{"formula": "Nb₄P₃N", "sg": "R3m", "xc": "ML-r²SCAN", "bulk resistivity at room temperature [micro-ohm cm]": 46.4}
{"formula": "ZrAs", "sg": "P6₃/mmc", "xc": "ML-r²SCAN", "bulk resistivity at room temperature [micro-ohm cm]": 37.8}
{"formula": "HfZrMoPd", "sg": "F-43m", "xc": "ML-r²SCAN", "bulk resistivity at room temperature [micro-ohm cm]": 16.4}
{"formula": "Ba₈C₇", "sg": "Fm3̄m", "xc": "ML-r²SCAN", "bulk resistivity at room temperature [micro-ohm cm]": 130}
{"formula": "SrMn6Ge6", "sg": "P6/mmm", "xc": "ML-PBEsol", "bulk resistivity at room temperature [micro-ohm cm]": 83}
{"formula": "Sc3CoAl2N", "sg": "Fd-3m", "xc": "ML-r²SCAN", "bulk resistivity at room temperature [micro-ohm cm]": 78}
{"formula": "La2In", "sg": "Cmcm", "xc": "ML-r²SCAN", "bulk resistivity at room temperature [micro-ohm cm]": 116}
{"formula": "Ba3YScBi9", "sg": "Pm-3m", "xc": "ML-PBEsol with spin–orbit coupling", "bulk resistivity at room temperature [micro-ohm cm]": 50}
{"formula": "Y₉Hf₂Sb₂₁Ir₄", "sg": "Pmmn", "xc": "ML-PBEsol with spin–orbit coupling", "bulk resistivity at room temperature [micro-ohm cm]": 47}
{"formula": "HfV2N3", "sg": "C2/m", "xc": "ML-r²SCAN", "bulk resistivity at room temperature [micro-ohm cm]": 82}
{"formula": "Th2Zn17-type Sm₂Zn₁₇", "xc": "ML-PBEsol", "bulk resistivity at room temperature [micro-ohm cm]": 16.7}
{"formula": "Au2GeTe3", "sg": "Imm2", "xc": "ML-PBEsol with spin–orbit coupling", "bulk resistivity at room temperature [micro-ohm cm]": 74}
{"formula": "Ta3Se2S4", "sg": "P3m1", "xc": "ML-r²SCAN", "bulk resistivity at room temperature [micro-ohm cm]": 180}
{"formula": "TiCuZn4", "sg": "P-6m2", "xc": "ML-r²SCAN", "bulk resistivity at room temperature [micro-ohm cm]": 30.4}
{"formula": "SrBe₂B", "sg": "Cmmm", "xc": "ML-r²SCAN", "bulk resistivity at room temperature [micro-ohm cm]": 23.6}
{"formula": "LaNi₂P₂", "sg": "Fddd", "xc": "ML-PBEsol", "bulk resistivity at room temperature [micro-ohm cm]": 54}
{"formula": "CaFeIn", "sg": "Pnma", "xc": "ML-r²SCAN", "bulk resistivity at room temperature [micro-ohm cm]": 69}
{"formula": "W₂Ge", "sg": "I4/mcm", "xc": "ML-PBEsol with spin–orbit coupling", "bulk resistivity at room temperature [micro-ohm cm]": 52}
{"formula": "Ba₃Ti₂VZnAu", "sg": "P3̄m1", "xc": "ML-r²SCAN", "bulk resistivity at room temperature [micro-ohm cm]": 119}
{"formula": "Ni₇IrZn₄", "sg": "P1̄", "xc": "ML-r²SCAN", "bulk resistivity at room temperature [micro-ohm cm]": 23.1}
{"formula": "Ca₈In₇GaPt₁₄Rh₂", "sg": "Cmmm", "xc": "ML-PBEsol with spin–orbit coupling", "bulk resistivity at room temperature [micro-ohm cm]": 25.6}
{"formula": "Y4Ga2S", "sg": "C2/m", "xc": "ML-r²SCAN", "bulk resistivity at room temperature [micro-ohm cm]": 93}
{"formula": "ScCa2C3", "sg": "P-3m1", "xc": "ML-r²SCAN", "bulk resistivity at room temperature [micro-ohm cm]": 44.9}
{"formula": "LiCrZr₄N₆", "sg": "Pmmm", "xc": "ML-r²SCAN", "bulk resistivity at room temperature [micro-ohm cm]": 65}
{"formula": "Re₄Ag₃", "sg": "P3̄m1", "xc": "ML-r²SCAN", "bulk resistivity at room temperature [micro-ohm cm]": 16.1}
{"formula": "Mn5Pd3", "sg": "Pm-3m", "xc": "ML-PBEsol", "bulk resistivity at room temperature [micro-ohm cm]": 17.7}
{"formula": "Y₄InSe₃", "sg": "R3̄m", "xc": "ML-PBEsol", "bulk resistivity at room temperature [micro-ohm cm]": 47}
{"formula": "La5SnGe2Ir2Pt5", "sg": "P4mm", "xc": "ML-PBEsol with spin–orbit coupling", "bulk resistivity at room temperature [micro-ohm cm]": 68}
{"formula": "SrYZr₁₅C₃N₁₅", "sg": "P2/m", "xc": "ML-r²SCAN", "bulk resistivity at room temperature [micro-ohm cm]": 27.6}
{"formula": "TiC", "sg": "Fm-3m", "xc": "ML-r²SCAN", "bulk resistivity at room temperature [micro-ohm cm]": 12.1}
{"formula": "La₂Ni₂F", "sg": "C2", "xc": "ML-r²SCAN", "bulk resistivity at room temperature [micro-ohm cm]": 134}
{"formula": "Ti₈Co₉Cu₃Ir₃N₂", "sg": "P4/mbm", "xc": "ML-PBEsol", "bulk resistivity at room temperature [micro-ohm cm]": 60}